Estimates for ideal, clean interfaces

We ran estimated r²SCAN+rVV10 on GdSb(100) [Fm-3m] on an Al(100) [Fm-3m] substrate and found that its work of separation is 1.37 J/m².
When Nb2GaC(0001) [P63/mmc] on a ScRh3(110) [Pm-3m] substrate is calculated with estimated r²SCAN+rVV10, the work of separation is 5.41 J/m².
We ran estimated r²SCAN+rVV10 on Cmcm CaAg(001) on Fm-3m Co(100) and found that its work of separation is 2.29 J/m².
We ran estimated r²SCAN+rVV10 on Fm-3m Cu(110) on R-3m NaInSe2(10-14) (remark: this method failed a lab check: work of separation) and found that its work of separation is 1.17 J/m².
We ran estimated r²SCAN+rVV10 on Ag(110) [Fm-3m] on a TaN(10-10) [P-6m2] substrate and found that its work of separation is 1.53 J/m².
When Ca(110) [Fm-3m] on a Hf2Te(001) [C2/m] substrate is calculated with estimated r²SCAN+rVV10, the work of separation is 1.1 J/m².
When P63/mmc CrSb(0001) on Pm-3n Nb3Ge(111) is calculated with estimated r²SCAN+rVV10, the work of separation is 3.1 J/m².
When TbZn(100) [Pm-3m] on a LaB6(111) [Pm-3m] substrate is calculated with estimated r²SCAN+rVV10, the work of separation is 2.42 J/m².
When P63/mmc MoTe2(0001) on Fm-3m ZrO2(111) is calculated with estimated r²SCAN+rVV10, the work of separation is 0.47 J/m².
We ran estimated r²SCAN+rVV10 on Y2BiO2(103) [I4/mmm] on a Be(0001) [P63/mmc] substrate and found that its work of separation is 1.45 J/m².
We ran estimated r²SCAN+rVV10 on Pbcn W2C(010) on Pm-3m NiAl(111) and found that its work of separation is 4.78 J/m².
We ran estimated r²SCAN+rVV10 on PdCoO2(0001) [R-3m] on a CaZn2P2(10-11) [P-3m1] substrate (remark: this method failed a lab check: work of separation) and found that its work of separation is 2.82 J/m².
When Hf(0001) on KCl(110) (rock salt structure) is calculated with estimated r²SCAN+rVV10 (remark: this method failed a lab check: a work of adhesion's change between two substrates), the work of separation is 0.72 J/m².
When Ia-3 Mg3P2(110) on I4/mmm Bi2O2Se(103) is calculated with estimated r²SCAN+rVV10, the work of separation is 1.38 J/m².
We ran estimated r²SCAN+rVV10 on P42/mnm NiF2(110) on Pm-3m Ca3SnO(110) and found that its work of separation is 1.2 J/m².
We ran estimated r²SCAN+rVV10 on TeO3(0001) [R-3c] on a Na3P(0001) [P63/mmc] substrate and found that its work of separation is 2.88 J/m².